Rough figures, taken from calculations and perturbed at random

approximate HSE06 gives one Mg atom in place of a host Ga atom as a nearest neighbour of Mg substituting for Ga in beta-Ga2O3 (C2/m) a binding energy for all-neutral constituents of 0.07 eV.

approximate HSE06 predicts that the N_O-Y_Hf complex in Hf0.5Zr0.5O2 in hafnia's polar orthorhombic form, with Hf and Zr in alternate (001) planes (remark: the host may rearrange around N_O–Y_Hf(+4); N_O–Y_Hf(+4) may not be converged; the host may rearrange around N_O(+5); N_O(+5) may not be converged) has a binding energy (positive if they attract) (N_O(+5) + Y_Hf(-1) → N_O–Y_Hf(+4)) of 0.95 eV.

approximate HSE06 predicts that a complex of O on the C site and S replacing a C atom in 4H-SiC has a binding energy (attraction positive) for O_C(0) + S_C(0) → O_C–S_C(0) of 0.79 eV.

approximate HSE06 gives the first-neighbour pair formed by the Y_Al substitutional defect and Ti substituting for Al in alpha-Al2O3 (R-3c) a binding energy of the pair in charge state +1 of 0.15 eV.